Surrogate-model predictions

Task: estimate the estimated HSE06 hybrid DFT result for the Cu_Al–Hf_Al center in theta-Al2O3 (remark: shallow levels aren't counted).
Answer: (-2/-3) defect level above the top of the valence band 6.53 eV

Task: estimate the ML-HSE06 hybrid DFT result for the C_O–I_O center in polar orthorhombic HfO2 (Pca2_1) (remark: shallow levels aren't counted).
Answer: (+5/+3) defect level above the top of the valence band 2.55 eV